These calculated values have been blurred a little, so none is exact.

At the approximate r2SCAN meta-GGA level, the energy change on moving the impurity from bulk silicon to the interface for H as an interstitial at the interface of Si0.5Ge0.5 on Si(111) (0.65×10¹⁴ per cm²) (remark: the alloy is an ordered stand-in) is 0.0 eV.
In this work, the impurity segregation energy (interface minus bulk GaAs) for a substitutional Mg impurity (Al or Ga site) at the AlAs/GaAs(001) interface (1.56×10¹⁴ per cm²) at the approximate HSE06 hybrid DFT level is 0.10 eV.
The impurity segregation energy (interface minus bulk In₀.₅Al₀.₅As) that approximate r2SCAN meta-GGA assigns to F as an interstitial at the interface of In0.5Al0.5As on InP(001) (1.43×10¹⁴ per cm²) is 0.0 eV.
For a substitutional In impurity (Al or Ga site) at the Al₀.₂₅Ga₀.₇₅N/GaN(0001) interface (0.71×10¹⁴ per cm²), we find the approximate r2SCAN meta-GGA impurity segregation energy (interface minus bulk GaN) to be about -0.1 eV.
Modelling Br as an interstitial at the interface of Si0.5Ge0.5 on Si(110) (1.19×10¹⁴ per cm²) (remark: another sort of site lies lower; the alloy is an ordered stand-in) with approximate HSE06 hybrid DFT, one finds that the energy change on moving the impurity from bulk silicon to the interface is -0.2 eV.
The approximate r2SCAN meta-GGA number for the impurity segregation energy (interface minus bulk In₀.₅Ga₀.₅P) of In₀.₅Ga₀.₅P on GaAs(001) with Cu incorporated interstitially at the interface (1.56×10¹⁴ per cm²) is about 0.01 eV.
This section concerns Te in place of As at the interface of In0.5Al0.5As on In0.5Ga0.5As(001) (1.44×10¹⁴ per cm²), whose impurity segregation energy (interface minus bulk In₀.₅Al₀.₅As) in approximate HSE06 hybrid DFT is about -0.21 eV.
Using approximate HSE06 hybrid DFT, we find that the impurity segregation energy (interface minus bulk Si₀.₅Ge₀.₅) for substitutional C on Ge or Si sites at the Si₀.₅Ge₀.₅/Si(111) interface (1.95×10¹⁴ per cm²) (remark: the alloy is an ordered stand-in) is -0.1 eV.
Within approximate r2SCAN meta-GGA, the impurity segregation energy (interface minus bulk Si₀.₅Ge₀.₅) for Ga in place of Ge or Si at the interface of Si0.5Ge0.5 on Si(110) (1.19×10¹⁴ per cm²) (remark: the alloy is an ordered stand-in) comes to 0.03 eV.
Evaluating the impurity segregation energy (interface minus bulk Si₀.₅Ge₀.₅) for H as an interstitial at the interface of Si0.5Ge0.5 on Si(111) (1.95×10¹⁴ per cm²) (remark: the alloy is an ordered stand-in) with approximate HSE06 hybrid DFT gives about 0.02 eV.
In the approximate r2SCAN meta-GGA description of Cu as an interstitial at the interface of In0.5Ga0.5As on InP(001) (0.72×10¹⁴ per cm²), the impurity segregation energy (interface minus bulk In₀.₅Ga₀.₅As) is about -0.03 eV.
When Zn substituting for Ge or Si at the Si/Si₀.₇₅Ge₀.₂₅(001) interface (1.66×10¹⁴ per cm²) (remark: the alloy is an ordered stand-in) is treated with approximate HSE06 hybrid DFT, the energy change on moving the impurity from bulk silicon to the interface is -0.28 eV.
